Surrogate-model predictions

According to ML-r²SCAN+rVV10, hexagonal Zr(0001) deposited on L10 NbIr(100) has a work of separation of 5.53 J/m². According to ML-r²SCAN+rVV10, orthorhombic Fe3Al2Si4(010) deposited on cubic CdS(110) (remark: this method failed a lab check: work of separation) has a work of separation of 1.66 J/m². According to ML-r²SCAN+rVV10, I41/amd Sn(110) on Pm-3m Mg3NF3(100) (remark: this method failed a lab check: work of separation) has a work of separation of 0.52 J/m². According to ML-r²SCAN+rVV10, P-6m2 NbN(10-11) on C2/c ZrMo2O8(001) (remark: this method failed a lab check: work of separation) has a work of separation of 3.17 J/m². At the ML-r²SCAN+rVV10 level, I4/mmm HfH2(112) on Fm-3m Pd(110) shows a work of separation of 4.08 J/m². At the ML-r²SCAN+rVV10 level, tetragonal Sr2Nb5O9(001) deposited on marcasite-type CuSe2(010) shows a work of separation of 1.33 J/m². At the ML-r²SCAN+rVV10 level, rhombohedral RbLaO2(0001) deposited on c-BN(110) shows a work of separation of 0.46 J/m². At the ML-r²SCAN+rVV10 level, I41md NbAs(101) on Fm-3m HfO2(111) (remark: this method failed a lab check: work of separation) shows a work of separation of 1.26 J/m².